Compound & Space group & Case & Theory & Remark & Transition level below conduction band (+1/0) [eV] \\
\hline
BaAl$_2$(P$_2$O$_7$)$_2$ & P$\bar{1}$, no. 2 & C-for-O substitution (C$_\text{O}$) & ML-r2SCAN with HSE06 band edges & further charges may be stable & 3.96 \\
Ga$_2$PdO$_5$ & Pnma, no. 62 & Pd on the Ga site (Pd$_\text{Ga}$) & ML-DD-RSH-CAM & further charges may be stable & 1.62 \\
Sr$_2$Si (distrontium silicide) & Pnma, no. 62 & interstitial H atom (H$_\text{i}$) & ML-HSE06 & further charges may be stable & 0.17 \\
CdPoO3 & R3c & interstitial O & ML-HSE06 & further charges may be stable & 2.95 \\
SrIn4S7 & Pmn21 & Sm on Sr's site & ML-HSE06 & further charges may be stable; 4f levels left out & 0.21 \\
V$_2$GaF$_5$ & C2/c, no. 15 & Ga self-interstitial (Ga$_\text{i}$) & ML-r2SCAN+rVV10 with HSE06 band edges & further charges may be stable & 1.24 \\
Sr$_4$Tl$_2$O$_7$ & P2$_1$/c, no. 14 & missing Tl atom (v$_\text{Tl}$) & ML-r2SCAN with HSE06 band edges & further charges may be stable & 1.21 \\
WTe2 & P63/mmc & F on Te's site & ML-DD-RSH-CAM & further charges may be stable & 0.57 \\